Provenance: each value below was estimated by a machine-learned model emulating the named method, and none was calculated or measured. Some random noise has been added.

[ML-predicted HSE06] The binding energy E<sub>b</sub> (energy released on pairing) for neutral defects for Cr in an interstitial position paired with Ni in an interstitial position in ferroelectric orthorhombic hafnium dioxide is 0.96 eV.
In the ML-predicted HSE06 description of Mg on the Sn site next to S on the O site in rutile tin dioxide, the binding energy (positive if they attract) (between neutral defects) is 1.0 eV.
For the Mn–Sc complex (Mn(W)–Sc(i)) in 2H-tungsten(IV) sulfide (P63/mmc, #194), we find the ML-predicted HSE06 binding energy Eb (neutral pair from neutral constituents, energy released on pairing) to be about 1.6 eV.
ML-predicted HSE06 complex binding energy (positive if bound) for neutral defects for Sb on O's site next to Sb on Si's site in ZrSiO4 (I41/amd): about 3.8 eV.
Our ML-predicted HSE06 estimate of the pairing energy (neutral defects, positive if bound) for the V_Hf–Zn_Zr complex in ordered Hf₀.₅Zr₀.₅O₂ (Pc, ordered mixed crystal) is about 0.15 eV.
Here the binding energy (positive if they attract) (between neutral defects) for interstitial Mn next to interstitial vanadium in 2H-MoS2 (P63/mmc) is given by ML-predicted HSE06 as 1.9 eV.
Note on Pd(i)–Si(La) in rhombohedral lanthanum aluminum oxide: complex binding energy for neutral defects (isolated defects minus complex) with ML-predicted HSE06 is 4.34 eV.
Estimated pair binding energy for neutral defects (positive means attraction) for a Cu–Cu defect pair (Cu(i)–Cu(i)) in 2H-molybdenum disulfide (ML-predicted HSE06): 0.4 eV.
Here the binding energy for neutral defects (positive = bound) for the H–F complex (H_i–F_O) in InGaZnO4 (#10, an ordered alloy) is given by ML-predicted HSE06 as 0.4 eV.
For reference, the ML-predicted HSE06 binding energy (positive if they attract) (between neutral defects) for a Cl-for-O substitution adjacent to a Pt interstitial in bromellite (BeO) is 0.32 eV.
What does ML-predicted HSE06 give for the binding energy (cost of moving the two defects far apart, all species neutral) of a single zirconium adatom adjacent to copper occupying one W site in monolayer WS$_{2}$? 5.9 eV.
What does ML-predicted HSE06 give for the binding energy (positive if they attract) (between neutral defects) of Br on O's site next to interstitial N in cubic Sc2O3 (Ia-3)? about 3.2 eV.
